Estimates, from a fitted model

Columns: ML-estimated Debye temperature [K]; ML-estimated highest optical phonon frequency [cm⁻¹]; ML-estimated heat conductivity [W/(m K)]; ML-estimated atomic volume Ω [Å³]
LaCd$_{4}$Sb$_{12}$: 188 170 1.76 29.4
Mo$_{1.95}$W$_{0.05}$C [Pbcn, #60]: 552 710 22.9 12.27
K2Co3O4: 311 641 3.40 15.10
HoAu$_{0.15}$Pt$_{2.85}$: 268 206 21.5 16.99
PrCr$_{2}$B$_{2}$C: 541 876 8.2 11.55
LiNi$_{2}$As$_{2}$: 274 329 20.4 14.84
TaTe1.71S0.29 [P63/mmc]: 162 325 2.08 25.6
Se3Ga: 195 299 1.57 25.7